# Approximate values from a learned model (not simulated directly)

According to ML-r2SCAN meta-GGA, neutral V_Sr in SrZn4Ge (strontium zinc germanide) [P-6m2] (at the Sr-rich extreme) has a formation energy of 2.3 eV.
According to ML-r2SCAN meta-GGA, a neutral La vacancy in LaPd2Bi [P63/mmc] (La-rich) has a formation energy of 4.0 eV.
According to ML-r2SCAN meta-GGA, neutral V_O in LiNi12O13 (lithium nickel oxide) [R-3] (at the O-rich extreme) has a formation energy of 3.1 eV.
At the ML-r2SCAN+U+rVV10 level, a neutral Mo vacancy in CoMoNpO6 [P21212] (Mo-rich) shows a formation energy of 7.2 eV.